Wherever a method is named below, the value is a machine-learned estimate of what it would give, not a calculation or measurement. Some random noise has been added.

As for Mo$_\text{Sc}$–Ru$_\text{i}$ in cubic Sc$_{2}$O$_{3}$ (No. 206), the binding energy (positive if they attract) (between neutral defects) with ML-predicted HSE06 comes out at 0.9 eV.
For reference, the ML-predicted HSE06 complex binding energy (neutral defects, energy released on pairing) for a complex of a Na interstitial and substitutional Sb on the Sn site (Naᵢ–Sb(Sn)) in cassiterite (stannic oxide) is 0.1 eV.
For a complex of a Co interstitial defect and a vacancy on the O sublattice in monoclinic Ga2O3, ML-predicted HSE06 gives the binding energy (positive if they attract) (between neutral defects) as 1.58 eV.
The ML-predicted HSE06 number for the binding energy E_b for neutral defects (positive = bound) of Bi on Ti's site next to interstitial Li in rutile TiO2 (P42/mnm) is 0.47 eV.
Our ML-predicted HSE06 estimate of the binding energy (neutral pair from neutral constituents, energy released on pairing) for a complex of Br substituting for O and a B interstitial defect in rutile SnO2 (#136) is -1.01 eV.
Applied to the W_i–Mo_i center in diamond (carbon), ML-predicted HSE06 gives the pairing energy (neutral pair from neutral constituents, positive means attraction) as 4.5 eV.
Within the ML-predicted HSE06 approximation, the pair binding energy (> 0 is attractive) for neutral defects for Hf<sub>i</sub>-Fe<sub>Hf</sub> in hafnia (Pca2<sub>1</sub>) takes the value about 9.4 eV.
ML-predicted HSE06 binding energy E$_{b}$ (positive if bound) for neutral defects for Bi on S's site next to Zr on Zn's site in zinc-blende ZnS (F-43m): 2.9 eV.
The complex binding energy (positive = bound) for neutral defects obtained with ML-predicted HSE06 for an O-for-F substitution adjacent to the Ca vacancy in CaF2 (calcium fluoride) (Fm-3m, cubic) is 0.44 eV.
The ML-predicted HSE06 value of the binding energy Eb (positive if bound) for neutral defects for V_{O}-Nbᵢ in rutile germania (P4₂/mnm) is 2.57 eV.
The predicted binding energy (positive if they attract) (between neutral defects) for S substituting for Te adjacent to As substituting for Cd in cubic CdTe, using ML-predicted HSE06, is -0.1 eV.
